Properties predicted by machine learning for materials that may not exist

InMg₅Sc₄ [No. 12] by ML-DFT-r2SCAN => formation energy -0.13 eV/atom